compound & symmetry & functional & rms Fermi velocity [×10⁵ m/s] \\
\hline
MgMn8Ni9Ag3Pt27 & P4/mmm & ML-r2SCAN meta-GGA & 3.97 \\